Learned estimates of DFT results for possibly hypothetical materials (not calculations).

1. TaSi$_2$(11−21)–W(110) interface: ML-r2SCAN+rVV10 (remark: this method failed a lab check) work of separation 4.8 J/m²
2. KZnAs (P-6m2): ML-r2SCAN and r2SCAN+rVV10 static permittivity 11
3. Y$_3$Zr$_7$Ir$_4$ (C2/m), neutral zirconium vacancy, μ_Zr at the Zr-rich limit: ML-r²SCAN defect formation energy 2.1 eV
4. ZrTe$_2$/1L WSi$_2$N$_4$ contact: ML-r2SCAN+rVV10 with HSE06 band edges (remark: this method failed a lab check) electron barrier 2.0 eV
5. Ca$_5$Hf$_6$Sn$_6$ (Im-3m): ML-r²SCAN plasma frequency 1.8 eV
6. HfV3MoCN2 (P-42m), (001) surface: an ML model of the study of adsorption in HSE06+D4 (starting from r2SCAN's structures) adsorption energy of H by HSE06+D4 0.0 eV
7. orthorhombic AlGaN$_2$(100) [wurtzite (11-20)]/cubic BP(110) interface: ML-r2SCAN+rVV10 with HSE06 band edges valence offset (film less substrate) -2.2 eV
8. LaPd5 on InGaP2(001): ML-r2SCAN with HSE06 band edges (remark: this method failed a lab check) electron barrier 0.9 eV
9. KNaCa$_6$Ge$_2$As$_2$(100) surface (P2/m): ML-r²SCAN ionization potential 2.2 eV
10. NbV$_3$Zn$_{16}$Au$_4$ (P2/c): ML-r²SCAN bulk modulus 115 GPa
11. a-Mg$_{0.45}$Sc$_{0.35}$Y$_{0.2}$O$_{1.27}$: an ML model of a learned potential density 3.9 g/cm³
12. CsLu$_3$Se$_5$ (Pnma): ML-r2SCAN+rVV10 mean electron mass 0.6 electron masses
13. VFeSb (F-43m), Fe vacancy: ML-r2SCAN with HSE06 band edges (remark: further charges may be stable) transition level above valence band (0/-1) 0.8 eV
14. Sr2PdSn6 (P-3m1), (10-10) surface: ML-r²SCAN work function 3.1 eV
15. KPaUO$_6$ (Imma), neutral oxygen vacancy, μ_O at the O-rich limit: ML-r²SCAN defect formation energy 4.0 eV
16. WRh5Zn4 (P4/mmm): ML-r²SCAN shear modulus 87 GPa
17. solid solution of zirconium in rhodium at a temperature of 600 K: ML-r²SCAN free energy of segregation to grain boundaries -0.6 eV
18. amorphous Al45Te30Sn18Zn7 oxide: ML-r²SCAN (remark: a learned potential made the glass) static dielectric constant 12
19. Sc3SrRu2 (P4/mmm), Sc migration by the vacancy mechanism, path: the easiest: ML-r2SCAN on a learned potential's paths migration barrier 0.9 eV
20. LaLiSnBi (Pmmm): ML-r2SCAN+rVV10 energy of formation -0.7 eV per atom
21. LiTlH$_2$C$_2$O$_4$ (Cmmm): ML-HSE06 electronic permittivity 2.8
22. Sr2CaSn6 (C2/m): ML-r²SCAN predicted band gap 0.0 eV
23. YLaS$_3$ (Pnma), at 300 kelvin: ML-r²SCAN isotopically pure lattice thermal conductivity 1.9 W/(m K)
24. Sr$_3$BiAs (P2$_1$/c): ML-r²SCAN energy of formation -1.2 eV per atom